Learned estimates of DFT results for materials that may not exist

Task: estimate the ML-r2SCAN result for orthorhombic Cl4HgNa2 (Pnma) (temperature: 300 K).
Answer: κL (isotopically pure) 0.56 W m-1 K-1

Task: estimate the ML-r2SCAN+rVV10 result for rhombohedral Ge3NaScTe5 (R3m).
Answer: average LTC at room temperature excluding isotope scattering, from r2SCAN Boltzmann transport calculations 1.10 W m-1 K-1

Task: estimate the ML-r2SCAN+rVV10 result for CsK4GeP3 (P21/c) (temperature: 300).
Answer: average LTC at room temperature excluding isotope scattering, from r2SCAN Boltzmann transport calculations 0.55 W m-1 K-1

Task: estimate the ML-r2SCAN+U result for FeSc(BO3)2 (P63/mmc) (at 300 K).
Answer: κL (isotopically pure) 13.5 W m-1 K-1